Output of a DFT surrogate for materials that may not exist (not first-principles results).

Bi1 Na1 Sr4 Te3 (Pmmn), (010) facet; ML-r2SCAN+rVV10; E_vac − E_VBM 3.71 eV
Re2 Ti1 (I4/mmm); ML-r2SCAN; B_0 287 GPa
In1 La1 S3 (Cmc2₁), Mg_La, in the growth limit that most favours this defect; ML-r2SCAN+rVV10 with HSE06 band edges (remark: further charges may be stable); midgap formation energy 0.94 eV
amorphous Si₀.₄₃Ba₀.₄₂B₀.₀₉La₀.₀₆O₁.₅; ML-r2SCAN with HSE06's shift (remark: a learned potential made the glass; this method failed a lab check); predicted Tauc optical gap 5.97 eV
As2 Be2 Cd1 Ge5 Te2 (P4̄m2), neutral v_Ge, μ_Ge at the Ge-rich limit; ML-r2SCAN+rVV10; E_form 1.77 eV
film of SiO₂(110) [I4̄2d] on BaZnO₂(101̄0) [P3₁21]; ML-r2SCAN+rVV10 with HSE06 band edges; valence band offset of the film with respect to the substrate -2.71 eV
I12 Pd1 Sc7 (R3̄), (112̄0) facet, from the bulk band edges; ML-r2SCAN+rVV10; E_vac − E_VBM 4.20 eV
Ge1 Mn1 O14 P4 (P1); ML-r2SCAN+U+rVV10 (remark: without LO-TO splitting); highest-frequency Γ mode without LO–TO splitting 1266 cm^-1
Au1 Cl1 O3 Se1 (P1̄); ML-r2SCAN+rVV10; predicted electronic band gap 1.72 eV
Ba₃La in contact with a-HfO₂; ML-r2SCAN (remark: a learned potential made the glass); work of separation W_sep without relaxation 2.63 J m-2
amorphous As69Ca18Ti9P4 oxide; ML-r2SCAN+rVV10 (remark: a learned potential made the glass); dens. 3.93 g/cm3
H15 N1 O6 Ti14 (P1̄); ML-HSE06; predicted electronic band gap 0.00 eV
Ta5Ge4Si2 (C2/m); ML-r2SCAN; ħω_p 2.99 eV
Cd6 Eu10 Ga3 Ge1 (P6₃/mmc); ML-r2SCAN; ħω_p 1.50 eV
Ag1 Au3 In1 (P2₁/m), indium–gold anti-site defect pair, charge: 0; ML-r2SCAN; formation energy of a pair of neighbouring anti-site defects 0.33 eV
Ba2 Ca1 O3 (P3̄m1), Alᵢ; an ML model of the study of a defect (r2SCAN, against HSE06's band edges) (remark: further charges may be stable); defect formation energy (DFE) with E_F at the center of the band gap, under defect-favoring growth conditions -1.65 eV